{"formula": "TlCd(NO2)3", "sg": "R3", "case": "phosphorus replacing oxygen", "xc": "ML-r²SCAN with HSE06 band edges", "remark": "further charges may be stable", "transition level above valence band (0/-1) [eV]": 2.29}
{"formula": "Ti3ThO2", "sg": "C2/c", "xc": "ML-r2SCAN meta-GGA", "resistivity at 300 K [μΩ cm]": 69}
{"formula": "LaIr5 on InP(001)", "xc": "ML-r2SCAN meta-GGA", "interface energy [J/m²]": -0.88}
{"formula": "CrSeF", "sg": "C2/m", "case": "at 300 K", "xc": "ML-r²SCAN+rVV10", "isotopically pure lattice thermal conductivity [W/(m K)]": 16.6}
{"formula": "diamond(111) contacted by YZn", "xc": "ML-r²SCAN with HSE06 band edges", "remark": "this method failed a lab check", "electron barrier [eV]": 4.21}
{"formula": "nickel nitride (0001) (P6_322) grown on YCuO2(11-20) (P6_3/mmc)", "xc": "ML-r²SCAN+rVV10", "remark": "this method failed a lab check", "work of separation [J/m²]": 1.73}
{"formula": "Fe2GaGe", "sg": "Fm-3m", "xc": "ML-r2SCAN meta-GGA", "remark": "without LO-TO splitting", "highest zone-center phonon [cm-1]": 265}
{"formula": "SrAl2As2O7", "sg": "R32", "xc": "ML-r2SCAN meta-GGA", "remark": "without LO-TO splitting", "highest zone-center phonon [cm-1]": 1020}
{"formula": "amorphous Zn48In38Fe14 oxide", "xc": "ML-r²SCAN+rVV10", "remark": "a learned potential made the glass", "density [g/cm³]": 6.13}
{"formula": "HScTiO4", "sg": "Pmc21", "case": "(104) surface", "xc": "ML-r2SCAN meta-GGA", "ionization potential [eV]": 6.96}
{"formula": "Sr2Li2Sn2HgTe3S5", "sg": "C2", "xc": "ML-r2SCAN meta-GGA", "bulk modulus [GPa]": 29.5}
{"formula": "Rb2BaSn2O6", "sg": "Cmcm", "xc": "ML-r2SCAN meta-GGA", "formation energy [eV/atom]": -2.01}
{"formula": "Si0.84375Ge0.125Sn0.03125/silicon heterojunction, pseudomorphic on Si(110)", "xc": "ML-HSE06+SOC", "remark": "this method failed a lab check", "hole barrier from the first layer into the second [eV]": 0.28}
{"formula": "Ba3Ga2Ge3", "sg": "Cmcm", "xc": "ML-r2SCAN meta-GGA", "formation energy [eV/atom]": -0.59}
{"formula": "Sc4In2Fe2Co", "sg": "P-62m", "xc": "ML-r2SCAN meta-GGA", "plasma frequency [eV]": 2.79}
{"formula": "amorphous 48.6SiO2·23.8HfO2·19.5CaO·8.1B2O3", "xc": "ML-r²SCAN+rVV10", "remark": "a learned potential made the glass", "Young's modulus [GPa]": 73}